Neural-network predictions for possibly hypothetical materials (not first-principles results).

Calculations on the (110) surface of Au4Zn4Sn [I4/m] with ML-r2SCAN yield an electron work function of 4.39 eV.
Calculations on Co1 Mn1 Si1 V1 [P2$_1$/c] with ML-r2SCAN yield a shear modulus of 125 GPa.
With ML-r²SCAN+rVV10, we obtain for C$_{11}$H$_{11}$NO$_2$ [P2$_1$/m] a predicted E$_{gap}$ of 3.02 eV.
With ML-r²SCAN on a learned potential's paths, we obtain for Ag vacancy (V$_{\mathrm{Ag}}$) diffusion in Ag2 Se3 Si1 [P2$_1$2$_1$2$_1$] (ion charge: 1, path: the easiest) a migration energy ΔE$_m$ of 0.20 eV.
With ML-HSE06 + SOC, we obtain for Zn0.3125Cd0.6875S/GaP on In0.3125Ga0.6875P(110) (remark: this method failed a lab check) a conduction band offset of GaP with respect to Zn$_{0.3125}$Cd$_{0.6875}$S of 0.61 eV.
Calculations on melt-quenched amorphous As$_{0.48}$Se$_{0.39}$Sb$_{0.13}$ with ML-r²SCAN+rVV10 (remark: a learned potential made the glass) yield a formation energy relative to the pure elements of -0.01 eV per atom.
With ML-r²SCAN+rVV10, we obtain for Ba1 Bi1 Hg1 K1 [F$\bar{4}$3m] a ΔE$_f$ of -0.74 eV per atom.
With ML-BEEF-vdW, on RPBE's structures, we obtain for a (0 0 1)-oriented Pd5 S4 surface [P2$_1$/c] an O adsorption energy (BEEF-vdW) of 1.53 eV.
Calculations on the (131) surface of Ir6O [C2/m] with ML-r2SCAN yield an electron work function of 5.46 eV.
Calculations on a (3 0 1)-oriented Bi1 Ca1 F1 S2 surface [P2$_1$/m] (from the bulk band edges) with ML-HSE06 yield an E$_{vac}$ − E$_{VBM}$ of 5.50 eV.
With ML-r2SCAN, we obtain for BaFeCoSb4P2 [P1] a bulk modulus of 71 GPa.
With ML-r2SCAN, we obtain for Co1 Fe3 Rh4 [P4/mmm] a bulk modulus of 216 GPa.
Calculations on a Ho$_{0.5}$Zr$_{0.5}$O$_{1.27}$N$_{0.32}$/GaN gate stack with ML-r²SCAN with hybrid band edges (remark: a learned potential made the glass; this method failed a lab check; 4f levels left out) yield a conduction band offset of Ho$_{0.5}$Zr$_{0.5}$O$_{1.27}$N$_{0.32}$ with respect to GaN of 1.10 eV.
With ML-r²SCAN with hybrid band edges, we obtain for a Hf$_{0.7}$Ga$_{0.3}$O$_{1.85}$/single-layer MoSe$_2$ gate stack (remark: a learned potential made the glass; this method failed a lab check) a conduction band offset of Hf$_{0.7}$Ga$_{0.3}$O$_{1.85}$ with respect to MoSe$_2$ of 1.50 eV.
Calculations on the Al$_{0.125}$In$_{0.875}$N$_{0.625}$Sb$_{0.375}$/InP interface, coherently strained to (001)-oriented In$_{0.6875}$Ga$_{0.3125}$As with ML-HSE06 + SOC (remark: this method failed a lab check) yield a conduction band offset of InP with respect to Al$_{0.125}$In$_{0.875}$N$_{0.625}$Sb$_{0.375}$ of 0.15 eV.
Calculations on the (1 0 $\bar{1}$) face of SrV$_2$O$_6$ (strontium metavanadate) [C2/m] (from the bulk band edges) with ML-r2SCAN yield an E$_{vac}$ − E$_{VBM}$ of 7.81 eV.
With ML-r²SCAN+rVV10, we obtain for Ga2SbP [P-4m2] (at 300 K) an isotopically pure lattice thermal conductivity of 29.3 W/m-K.
With ML-r2SCAN, we obtain for MnTe (manganese monotelluride) [F$\bar{4}$3m] (remark: without LO-TO splitting) a highest phonon wavenumber at q = 0 (without LO–TO splitting) of 185 cm^-1.
Calculations on Si(100) covered by Mo$_8$P$_5$, with interfacial Ga with ML-r²SCAN with HSE06 band edges (remark: this method failed a lab check) yield an E$_c$ − E$_F$ at the interface of 0.58 eV.
Calculations on V on Mg's site in Mg3VS4 [I4/mmm] with ML-r²SCAN with HSE06 band edges (remark: further charges may be stable) yield a transition level ε(−/0) measured from the VBM of 2.69 eV.
With ML-G0W0 with spin-orbit coupling, we obtain for ordered GaTe$_{0.5}$Se$_{0.5}$ [R3m] a predicted E$_{gap}$ of 1.36 eV.
Calculations on Sc6AuIn5 [Cmmm] with ML-r2SCAN yield a Drude plasma energy ħΩ_p of 3.01 eV.
With ML-r2SCAN, we obtain for a (1 1 2)-oriented Gd1 Se4 Tl1 surface [P4/nbm] an E$_{vac}$ − E$_{VBM}$ of 4.76 eV.
With ML-r2SCAN, we obtain for ordered Hf$_{0.75}$Ti$_{0.25}$MoIr$_6$ [Fd$\bar{3}$m] a shear modulus of 199 GPa.